ScNaRbF5 in C2/c, monoclinic | ML-r2SCAN meta-GGA | r2SCAN gap without the coupling 7.33 eV
Ca10PuO2N2H10I4 in P-1, triclinic | ML-r²SCAN+rVV10 | minimum lattice thermal conductivity 0.726 W/(m K)
InGdPO in R-3m, rhombohedral, (10-11) surface | ML-r2SCAN meta-GGA | filled surface states above valence top 0.219 eV
YTbO3 in Pnma, orthorhombic | ML-r2SCAN meta-GGA | strongest infrared line's intensity 787 km/mol
Ga3YSi2 in C2/m, monoclinic | ML-r2SCAN meta-GGA | width of hyperbolic range 0.000 eV
TaVSc2Ir2Mg2 in P-4m2 | ML-r2SCAN meta-GGA | states at Fermi level 0.267 per eV per atom
Ba2GeAs2 in P21/c, monoclinic, H in an interstitial position (H_i) | ML-HSE06 hybrid DFT (remark: further charges may be stable) | transition level below conduction band (0/-1) 0.41 eV
Cs4H21C18N11O18 in P-1 | ML-r²SCAN+rVV10 | hole density of states mass 14.4 m_e